Surrogate-model predictions

We ran surrogate r2SCAN+rVV10 on NbP(001) on top of CdCl₂(0001) (remark: this method failed a lab check: work of separation) and found that its ideal work of separation is 1.65 J m⁻².
We ran surrogate r2SCAN+rVV10 on Ta₃Al₂C(110) on top of YPt₃(110) and found that its ideal work of separation is 5.4 J m⁻².
We ran surrogate r2SCAN+rVV10 on Pt₃Si(101̄) on top of Bi₂Al₄O₉(010) (remark: this method failed a lab check: work of separation) and found that its ideal work of separation is 1.13 J m⁻².
When Hf(101̄0) on top of CdBr₂(0001) [4H polytype] is calculated with surrogate r2SCAN+rVV10 (remark: this method failed a lab check: work of separation), the ideal work of separation is 0.75 J m⁻².
We ran surrogate r2SCAN+rVV10 on P6/mmm BaAg5(0001) on P6/mmm HfB2(0001) and found that its ideal work of separation is 3.36 J m⁻².
We ran surrogate r2SCAN+rVV10 on Pd(111)/TaN(112̄0) (ε-TaN structure) (remark: this method has passed no lab check, and failed one on pairs that react) and found that its ideal work of separation is 2.35 J m⁻².
When P63/mmc Ti(0001) on Fm-3m Rb2Se(110) is calculated with surrogate r2SCAN+rVV10 (remark: this method failed a lab check: work of separation), the ideal work of separation is 1.04 J m⁻².
We ran surrogate r2SCAN+rVV10 on Au(100) on top of β-Co(110) and found that its ideal work of separation is 3.24 J m⁻².